Estimated by a model fitted to DFT

Crystal	Symmetry	System	Functional	Result
3C-SiC	-	H_i interstitial beside Pd at a C site	surrogate HSE06	binding energy (positive if they attract) (Pd_C(0) + H_i(+1) → Pd_C–H_i(+1)) 1.23 eV
β-Si3N4	-	complex of substitutional Si on the N sublattice and Zn on the Si site	ML-estimated HSE06	complex binding energy with E_F at mid-gap 1.76 eV
α-quartz SiO2	-	silicon vacancy beside a B_Si substitution	ML-HSE06	binding energy of the complex formed via B_Si(-1) + v_Si(-3) → B_Si–v_Si(-4) -1.23 eV
wurtzite GaN	-	V_Ga vacancy beside an I_N substitution	ML-HSE06	binding energy (positive if they attract) (Fermi level at the valence band's top) 2.78 eV
Ge-I	-	nearest-neighbor pair of an O atom at an interstitial site and a S atom occupying a Ge site	ML-predicted HSE06	E_B (neutral) 0.62 eV
silicon	-	one Cd atom in place of a host Si atom with a single C atom replacing Si as its nearest neighbour	ML-HSE06	binding energy (positive if they attract) (Fermi level at mid-gap) 0.86 eV
HfZrO4	Pc	Sc at a Hf site paired with a V_Hf vacancy, an ordered alloy	ML-estimated HSE06	binding energy associated with Sc_Hf(-1) + v_Hf(-4) → Sc_Hf–v_Hf(-5) -0.49 eV
ZnTe	F-43m	P on Te's site next to interstitial Ni	surrogate HSE06	complex binding energy for total charge +1 0.93 eV
tetragonal GeO2	-	Sb on the Ge site beside Fe substituting for Ge	estimated HSE06	fixed-charge binding energy for Fe_Ge(+1) + Sb_Ge(+1) → Fe_Ge–Sb_Ge(+2) -0.2 eV
bixbyite In2O3	-	S_O-F_i complex	surrogate HSE06	pair binding energy at total charge +1 1.32 eV
bulk 2H-WS2	-	complex of the Mo-on-W substitution and an extra Na atom between lattice sites at nearest-neighbour separation	surrogate HSE06	fixed-charge binding energy (q = +1) -0.1 eV
rhombohedral LaAlO3	-	nitrogen at an oxygen site next to an iron atom at an interstitial site	surrogate HSE06	binding energy of the neutral pair 2.6 eV